A fitted model's guesses (not first-principles results).

We ran ML-r2SCAN meta-GGA on Y at infinite dilution in Au (gold) (space group No. 225) and found that its heat of solution from its element is -2.72 eV. When R3m barium titanate (11-20) with a P-3m1 magnesium chloride (0001) overlayer is calculated with ML-r2SCAN+rVV10 with HSE06 band edges, the valence offset (film less substrate) is -1.99 eV. We ran ML-r2SCAN meta-GGA on the (1 0 0) surface plane of Sr4GeTi3O12 (space group No. 14) and found that its surface energy is 1.24 J/m². When Co3Cd on amorphous Al2O3 with 2 O/nm² between them is calculated with ML-r2SCAN meta-GGA (remark: a learned potential made the glass; this method failed a lab check), the effective work function is 4.47 eV. We ran ML-r2SCAN+U on Ba4TiV3Se12 (space group No. 65) (remark: without LO-TO splitting) and found that its highest zone-center phonon is 335 cm⁻¹. We ran ML-DD-RSH-CAM on the N_Se defect in La2CuGaSe5 (space group No. 36) (remark: further charges may be stable) and found that its transition level above valence band (0/-1) is 0.86 eV. When Sr3ZrTi2O9 (space group No. 1) is calculated with ML-HSE06 hybrid DFT, the predicted band gap is 3.75 eV. We ran ML-r2SCAN+rVV10 on Fm-3m lutetium monosulfide (100) on top of I4/mmm bismuth oxyselenide (112) (remark: this method failed a lab check) and found that its work of separation is 1.90 J/m². When CdTa/a-HfO2 is calculated with ML-r2SCAN meta-GGA (remark: a learned potential made the glass), the unrelaxed work of separation is 0.92 J/m². We ran ML-r2SCAN meta-GGA on Cu2Ga2O5 (space group No. 36) and found that its hole mass is 6.8 m_e. When a-Ho2Ti2O7 on top of silicon is calculated with ML-r2SCAN with hybrid band edges (remark: a learned potential made the glass; this method failed a lab check; 4f levels left out), the electron barrier is 0.78 eV. We ran ML-r2SCAN+rVV10 on Ga2TeS4 (space group No. 87) (temp. 300 K) and found that its isotopically pure lattice thermal conductivity is 6.9 W/(m K). We ran ML-r2SCAN+rVV10 on Si0.64Na0.2B0.16O1.62 glass (remark: a learned potential made the glass) and found that its formation energy is -2.81 eV/atom. When (Y,Pb)O_x-inserted amorphous SiO2/HfO2 (inserted cations: 75% Y, 25% Pb) is calculated with ML-r2SCAN meta-GGA (remark: a learned potential made the glass; this method failed a lab check; the HfO2 is largely crystalline), the threshold shift is -0.564 V. When the ZrRu2/c-BN(001) metal-semiconductor junction is calculated with ML-r2SCAN with HSE06 band edges (remark: this method failed a lab check), the electron barrier is 3.59 eV. When amorphous Sb73La27 oxynitride with 6% N is calculated with ML-HSE06 hybrid DFT (remark: a learned potential made the glass), the predicted gap with tail states is 3.47 eV. When lead(111) on top of lanthanum oxyorthosilicate (−101) is calculated with ML-r2SCAN+rVV10 with HSE06 band edges, the electron barrier is 2.78 eV. When P4/nmm strontium hydride bromide (001) on top of Cm boron carbide (010) is calculated with ML-r2SCAN+rVV10 (remark: this method failed a lab check), the work of separation is 0.47 J/m². We ran ML-r2SCAN+rVV10 on the (0 0 1) surface plane of Ca10As2S7 (space group No. 8) and found that its ionization energy is 3.24 eV. When amorphous SiO2/HfO2 with an oxide layer of 75% Ba and 25% Be is calculated with ML-r2SCAN meta-GGA (remark: a learned potential made the glass; this method failed a lab check; the HfO2 is largely crystalline), the threshold shift is -1.161 V. We ran ML-r2SCAN meta-GGA on RbBeScO3 (space group No. 11) (remark: without LO-TO splitting) and found that its highest zone-center phonon is 943 cm⁻¹. When SrSnTe3 (space group No. 62) is calculated with ML-HSE06 hybrid DFT, the predicted band gap is 0.00 eV. When In at infinite dilution in Fe (iron) (space group No. 194) is calculated with ML-r2SCAN meta-GGA, the heat of solution from its element is 0.93 eV. When Na2Ti6O13 (sodium hexatitanate) (space group No. 12) is calculated with ML-r2SCAN meta-GGA, the electronic permittivity is 4.70.